Estimates, from a fitted model

Columns: ML-estimated Debye temperature [K]; ML-estimated average volume per atom [Å³/atom]; ML-estimated bulk modulus [GPa]; ML-estimated melting point [kelvins]
TaSi2Ni2: 396 12.67 200 1788
Mn2PbP (No. 194): 220 17.58 63 1136
LaCuS3: 300 20.4 72 1331
V0.7W0.3: 345 14.42 215 2282
Ba2CaMn2As2O2: 254 21.2 57 1646
Li2PrPWO8: 404 11.95 83 1404
Zr3Sb: 213 22.4 102 2001
PdC6: 557 9.98 125 1462
Li1.9Na0.1Te (No. 225): 274 23.0 26.5 1278
Ru0.97Ni0.03: 539 13.56 317 2406
Y2Lu2V4H2O17: 414 12.47 107 1566
KO6: 229 15.48 12.8 388
SrGa0.45Al0.55Ge: 282 25.0 51 1292
PrPd2As2: 260 18.62 100 1613
Sr0.29Ir0.29Rh0.36Se2 (No. 205): 236 21.4 75 1330
Er2CN2O2 (P-3m1): 310 13.65 132 2052
ScW6Sn6: 339 18.98 153 1823
PdIn2: 224 20.9 92 1073
Na2FeGeO4: 387 13.46 72 1358
Al2Mo3(PO)2: 472 13.16 182 1798
CaNiSi3: 490 16.39 99 1417
CsCaPO4 (No. 62): 356 15.73 53 1552
LaFe4Si12 (Im-3): 666 13.92 152 1561
Al4Si7Zr4 (No. 139): 560 16.58 120 1708
YBiSSeO: 224 21.9 68 1417
CsCo3BrCl6: 172 25.6 18.2 792
YbZnSe3: 205 24.3 52 1358
LaCo4Sn12: 280 21.3 87 1127
NdTi2Al4Cd12: 242 20.3 73 1062
Ca3Ta7O19: 434 12.28 153 2291
BaGeSe2 (No. 14): 192 29.9 33.5 1250
LaFe4As9.6P2.4: 458 16.33 128 1363